Output of a DFT surrogate (not calculations)

## K₄FeCrO₈ in C2/c, No. 15
ML-r2SCAN+U results
incompressibility: 33.5 GPa

## junction between SrTiO₃ and PbHfₓTi₁₋ₓO₃ (x = 0.5), coherently strained to (001)-oriented PbSnO₃
an ML model of a dielectric-dependent hybrid+SOC results
remark: this method failed a lab check
E_v(SrTiO₃) - E_v(PbHf₀.₅Ti₀.₅O₃): -0.54 eV

## Zn₁₆MnTi₇O₃₂ in C2/m, No. 12, (221̄) surface
ML-r2SCAN results
surface energy σ: 1.12 J/m^2

## CaZn₂O₃ in Amm2, No. 38
ML-r2SCAN results
incompressibility: 117 GPa

## melt-quenched amorphous 50.4Al$_2$O$_3$-17.6La$_2$O$_3$-31.9SrO (mol%)
ML-r2SCAN with HSE06's shift results
remark: a learned potential made the glass; this method failed a lab check
estimated band gap energy by the Tauc method: 5.75 eV

## Fr₂PbF₄ in I4/mmm, No. 139, neutral vacancy on the F sublattice, F-rich growth conditions
ML-r2SCAN results
formation energy: 5.46 eV

## junction between InAs and In₀.₂₅Al₀.₃₇₅Ga₀.₃₇₅As, coherently strained to (001)-oriented GaP
ML-HSE06+SOC results
remark: this method failed a lab check
E_v(InAs) - E_v(In₀.₂₅Al₀.₃₇₅Ga₀.₃₇₅As): 0.45 eV

## Ga(010)/TiO2-terminated BaTiO₃(001) (cubic perovskite structure) interface
ML-r2SCAN+rVV10 with HSE06 band edges results
Schottky barrier Φ_n: -0.02 eV

## KCuGe2 in Cmcm, (112) surface
ML-r2SCAN results
surface energy σ: 0.43 J/m^2

## Pd₂B on a 4H-SiC(0001) substrate
ML-r2SCAN results
interfacial energy σ: 1.32 J/m^2

## NdOCl in P4/nmm, N on O's site, in the growth that favours it most
ML-r2SCAN with HSE06 band edges results
remark: further charges may be stable
E_form (E_F at midgap): 0.93 eV

## W₂B on a diamond(110) substrate
ML-r2SCAN with HSE06 band edges results
remark: this method failed a lab check
Schottky barrier Φ_n: 4.30 eV

## InAs₂Te in P4/mmm, No. 123
ML-r2SCAN+rVV10 results
shear modulus μ: 30.1 GPa

## InGaGeMoWO₉ in P1̄, No. 2
ML-HSE06 results
optical dielectric constant: 5.20

## Tb₃NdAs₁₂ in I4̄m2, No. 119, (102) surface
ML-vdW-DF-cx results
surface energy σ: 0.77 J/m^2

## AlP(110) [F4̄3m]/Zr₅Si₃(101̄0) [P6₃/mcm] junction, coincidence cell 3
ML-r2SCAN+rVV10 results
remark: this method failed a lab check
work of separation (WoS): 2.65 J/m^2